Estimates, from a fitted model

Columns: ML-estimated band gap [eV]; ML-estimated thermal conductivity [W m⁻¹ K⁻¹]; ML-estimated bulk modulus B [GPa]
potassium praseodymium yttrium oxide (KPrY2O5) is 4.97 1.92 110
cesium gold iodide (Cs2Au3I8) is 1.15 0.406 11
Dy6CS11 is 2.39 1.24 80
lithium lutetium oxide (LiLuO2) is 6.21 6.0 110
Mg3Ag2Ge2S8 is 2.85 0.85 54
Mg0.2In0.96Bi1.44Ag0.4S4 is 1.37 0.72 52
PbMg(GeO3)2 is 4.08 2.73 100
magnesium europium telluride (Mg0.98Eu0.02Te) is 3.32 4.38 38